Machine-learning estimates, not calculations

Calculations on the cubic LaPt2 (100)/rock-salt LiH (100) interface with estimated r2SCAN+rVV10 (remark: this method failed a lab check: work of separation) yield a work of interfacial separation of 1.46 J m-2.
With estimated r2SCAN+rVV10, we obtain for a Cu3Au (111)/AlF3 (11−20) stack (remark: this method failed a lab check: a work of adhesion's change between two substrates) a work of separation (WoS) of 0.3 J m-2.
With estimated r2SCAN+rVV10, we obtain for the hexagonal Tc (10-10)/bcc Nb (111) interface a work of interfacial separation of 4.79 J m-2.
Calculations on the fcc Ag (110)/L21 Co2FeAl (100) interface with estimated r2SCAN+rVV10 yield a work of interfacial separation of 2.91 J m-2.
With estimated r2SCAN+rVV10, we obtain for P63/mmc NiAs(10-10) on R-3m PtCoO2(01-12) a work of interfacial separation of 1.38 J m-2.
Calculations on Pm-3m PrHg(111) on I4/mmm MoSi2(110) with estimated r2SCAN+rVV10 yield a work of interfacial separation of 2.39 J m-2.
Calculations on the trigonal Co2AlSi2 (0001)/orthorhombic SrZnO2 (001) interface with estimated r2SCAN+rVV10 (remark: this method failed a lab check: work of separation) yield a work of interfacial separation of 1.77 J m-2.
Calculations on the tetragonal NbP (001)/orthorhombic NiSi (011) interface with estimated r2SCAN+rVV10 yield a work of interfacial separation of 4.04 J m-2.
Calculations on the tetragonal YSi2 (103)/cubic BP (110) interface with estimated r2SCAN+rVV10 (remark: this method failed a lab check: work of separation) yield a work of interfacial separation of 1.59 J m-2.
Calculations on Fm-3m RbF(100) on R-3m RbLaS2(10-14) with estimated r2SCAN+rVV10 yield a work of interfacial separation of 0.42 J m-2.
Calculations on P63/mmc Co(0001) on P63/mmc PtSn(10-11) with estimated r2SCAN+rVV10 yield a work of interfacial separation of 3.2 J m-2.
Calculations on the hexagonal Pd2Si (0001)/hexagonal Cr2AlC (0001) interface with estimated r2SCAN+rVV10 yield a work of interfacial separation of 3.98 J m-2.
Calculations on the cuprite Cu2O (111)/rhombohedral Ca2Pt3O8 (0001) interface with estimated r2SCAN+rVV10 yield a work of interfacial separation of 1.37 J m-2.
With estimated r2SCAN+rVV10, we obtain for the spinel MgIn2S4 (100)/tetragonal ZrO2 (001) interface a work of interfacial separation of 0.67 J m-2.
Calculations on the tetragonal Nb5Se4 (100)/orthorhombic ScAlN2 (010) [wurtzite (10-10)] interface with estimated r2SCAN+rVV10 (remark: this method failed a lab check: work of separation) yield a work of interfacial separation of 1.15 J m-2.
With estimated r2SCAN+rVV10, we obtain for P6/mmm YSi2(11-20) on R-3m Pt2Te3(0001) a work of interfacial separation of 0.74 J m-2.
Calculations on the cubic Mg2Sn (110)/tetragonal BaS3 (001) interface with estimated r2SCAN+rVV10 yield a work of interfacial separation of 1.2 J m-2.
Calculations on the cubic TaN (100)/monoclinic Pb2O3 (100) interface with estimated r2SCAN+rVV10 (remark: this method failed a lab check: work of separation) yield a work of interfacial separation of 2.75 J m-2.
Calculations on the orthorhombic IrSi (101)/AuCu3-type TmIn3 (111) interface with estimated r2SCAN+rVV10 yield a work of interfacial separation of 2.33 J m-2.
Calculations on the tetragonal Cr5B3 (001)/tetragonal Mo2B (001) interface with estimated r2SCAN+rVV10 yield a work of interfacial separation of 7.34 J m-2.
With estimated r2SCAN+rVV10, we obtain for the antiperovskite Ti3InN (111)/fcc Au (111) interface a work of interfacial separation of 3.56 J m-2.
With estimated r2SCAN+rVV10, we obtain for the cubic Ge (100)/tetragonal KGa3 (112) interface a work of interfacial separation of 1.64 J m-2.
With estimated r2SCAN+rVV10, we obtain for Pa-3 CuS2(100) on P-6m2 WC(10-11) a work of interfacial separation of 2.73 J m-2.
Calculations on the hexagonal LaGa2 (0001)/orthorhombic Cu2GeTe3 (121) interface with estimated r2SCAN+rVV10 yield a work of interfacial separation of 2.25 J m-2.